Output of a DFT surrogate (not calculations):

Q: What does ML-r²SCAN+rVV10 give for amorphous Zn31As31Se38 (remark: a learned potential made the glass)?
A: The E_form is -0.36 eV per atom.

Task: estimate the ML-r²SCAN+rVV10 result for melt-quenched amorphous HfAlBaOxNy (Hf:Al:Ba = 61:26:13, O:N = 71:29) (remark: a learned potential made the glass).
Answer: E_form -2.94 eV per atom

Task: estimate the ML-r²SCAN with HSE06 band edges result for VSn2 on GaN(10-10) (remark: this method failed a lab check).
Answer: n-type Schottky barrier height 0.85 eV

Q: What does ML-r²SCAN+rVV10 give for melt-quenched amorphous Si₀.₅₈Al₀.₃₆Ta₀.₀₆O₁.₈₅ (remark: a learned potential made the glass)?
A: The Young's modulus is 79 GPa.

Task: estimate the ML-r²SCAN+rVV10 result for Sn(100) on an anti-rutile-type Ti₂N(110) substrate (remark: this method failed a lab check).
Answer: W_sep 2.71 J/m²

Task: estimate the ML-DFT-HSE06 result for BaSrMg2Zn2Cu2F16 (P-1).
Answer: high-frequency dielectric constant ε∞ 2.23

Task: estimate the ML-r²SCAN+rVV10 result for a neutral missing sulfur atom in GeSi₂Te₄S₂ (I4̄2d) (S-rich).
Answer: defect formation energy 1.82 eV

Q: What does ML-DFT-r2SCAN give for the (010) SrSiN₂ surface (Cmce)?
A: The r²SCAN adsorption energy of NH₃ is -0.76 eV.